tetragonal Ga1 Mo2 Sn1 V3 W1 (No. 107); ML-r²SCAN; R at λ = 450 nm 55.9 %
a-Al0.29Zr0.27Hf0.25Y0.19Ox; ML-r²SCAN+rVV10 (remark: a learned potential made the glass); avg. CN of cations 5.94
tetragonal BaSrMn2O6 (barium strontium manganese oxide) (No. 99); ML-r²SCANh, of the electrons alone, at long wavelengths; Δn 0.135
monoclinic Ca4Fe2GaC5 (calcium iron gallium carbide) (No. 12); ML-r²SCAN; cell volume per atom 16.3 Å^3/atom